Estimates, from a fitted model

Columns: ML-estimated band-gap energy [eV]; ML-estimated shear modulus [gigapascals]
La3TlSnO7, 3.6, 50.0
In$_8$Se$_{4.42}$Te$_{10.58}$, 1.1, 12.9
Ba$_3$MgSe$_4$, 3.0, 22.5
AsBaK, 1.0, 12.7
In$_2$O$_6$Rb$_2$Si, 3.8, 37.6
Bi$_{0.15}$Sb$_{1.85}$Se$_{2.73}$S$_{0.27}$, 1.1, 14.8
Cu0.515Ag0.496In0.8695Ga0.1534Te1.966, 1.0, 17.3
Gd$_{1.4}$Tb$_{0.6}$SO$_2$, 4.4, 64